Surrogate-model predictions

## Fd-3m NdPt2(111) on Fd-3m ZrW2(111)
ML-r²SCAN+rVV10 results
W_sep: 5 J/m2

## fcc Pt(100) with a tetragonal Co₂B(101) overlayer
ML-r²SCAN+rVV10 results
W_sep: 4.7 J/m2

## R-3m Bi4Se3(0001) on P63/mmc AgCoO2(0001)
ML-r²SCAN+rVV10 results
remark: this method failed a lab check: work of separation
W_sep: 1.3 J/m2

## orthorhombic Ag₂GeO₃(010) with a trigonal SiO₂(10-10) overlayer
ML-r²SCAN+rVV10 results
W_sep: 2.7 J/m2

## tetragonal Nb₅Si₃(100) with a hexagonal Re(0001) overlayer
ML-r²SCAN+rVV10 results
W_sep: 4.6 J/m2

## hexagonal TiB₂(0001) with a tetragonal FePt(001) overlayer
ML-r²SCAN+rVV10 results
W_sep: 6 J/m2

## orthorhombic Gd₃GaO₆(110) with a tetragonal CuAlS₂(110) overlayer
ML-r²SCAN+rVV10 results
W_sep: 1.4 J/m2

## cubic BP(100) with a NaTl-type LiGa(100) overlayer
ML-r²SCAN+rVV10 results
remark: this method failed a lab check: work of separation
W_sep: 2.5 J/m2

## α-W(111) with a hexagonal Co(10-10) overlayer
ML-r²SCAN+rVV10 results
W_sep: 5.9 J/m2

## cubic CuI(110) with a cubic GaSb(100) overlayer
ML-r²SCAN+rVV10 results
W_sep: 0.2 J/m2

## hexagonal TaB₂(10-11) with an A15 Nb₃Au(110) overlayer
ML-r²SCAN+rVV10 results
W_sep: 4.2 J/m2

## Cmcm ZrGe2(010) on P63/mcm Hf5Si3(10-10)
ML-r²SCAN+rVV10 results
W_sep: 4.2 J/m2

## rock-salt CdO(100) with a cubic GaAs(110) overlayer
ML-r²SCAN+rVV10 results
W_sep: 0.7 J/m2

## cubic MgPd(110) with a MAX-phase V₂GaC(10-10) overlayer
ML-r²SCAN+rVV10 results
W_sep: 1.6 J/m2

## cubic LuS(100) with a hexagonal WC(10-11) overlayer
ML-r²SCAN+rVV10 results
W_sep: 3 J/m2

## monoclinic Zn₃Mo₂O₉(001) with a rhombohedral Pt₂Te₃(0001) overlayer
ML-r²SCAN+rVV10 results
remark: this method failed a lab check: work of separation
W_sep: 0.3 J/m2

## tetragonal MnGa(001) with a CsCl-type YbPd(110) overlayer
ML-r²SCAN+rVV10 results
W_sep: 2.6 J/m2

## P6/mmm ScB2(10-11) on P63/mmc Mg(0001)
ML-r²SCAN+rVV10 results
W_sep: 1.9 J/m2

## trigonal MgBe₂N₂(0001) with a cubic RuAl(111) overlayer
ML-r²SCAN+rVV10 results
remark: this method failed a lab check: work of separation
W_sep: 1.9 J/m2

## tetragonal LaOCl(001) with a cubic AlP(100) overlayer
ML-r²SCAN+rVV10 results
W_sep: 0.4 J/m2

## Fm-3m Cu(100) on Pm-3m Sc3InN(100)
ML-r²SCAN+rVV10 results
W_sep: 2.7 J/m2

## tetragonal Fe₂B(001) with a tetragonal Nb₅Si₃(100) overlayer
ML-r²SCAN+rVV10 results
W_sep: 4.4 J/m2

## cubic LaSb(100) with a face-centered cubic Ag(100) overlayer
ML-r²SCAN+rVV10 results
W_sep: 1.4 J/m2

## tetragonal AgAuF₄(100) with an orthorhombic Bi₂TeO₆(010) overlayer
ML-r²SCAN+rVV10 results
W_sep: 1.1 J/m2

## cubic GeTe(100) with a tetragonal SnO(001) overlayer
ML-r²SCAN+rVV10 results
W_sep: 0.3 J/m2

## kesterite Cu₂ZnSnS₄(100) with a tetragonal PaAs₂(001) overlayer
ML-r²SCAN+rVV10 results
remark: this method failed a lab check: work of separation
W_sep: 1 J/m2

## hexagonal Hf₅Ge₃(10-10) with a cubic LaMg(100) overlayer
ML-r²SCAN+rVV10 results
W_sep: 2.5 J/m2

## cubic CuI(111)A with a rhombohedral Bi₂Te₂S(0001) overlayer
ML-r²SCAN+rVV10 results
W_sep: 0.4 J/m2

## cubic ZnS(111)B with a trigonal Sb₂Te(0001) overlayer
ML-r²SCAN+rVV10 results
remark: this method failed a lab check: work of separation
W_sep: 0.4 J/m2

## tetragonal AuI(001) with a B2 TiRe(100) overlayer
ML-r²SCAN+rVV10 results
remark: this method failed a lab check: work of separation
W_sep: 1.5 J/m2

## Fm-3m ScB12(111) on Fd-3m C(111)
ML-r²SCAN+rVV10 results
remark: this method failed a lab check: work of separation
W_sep: 7.1 J/m2

## tetragonal TiAl₃(112) with a hexagonal Ho(10-10) overlayer
ML-r²SCAN+rVV10 results
W_sep: 2.6 J/m2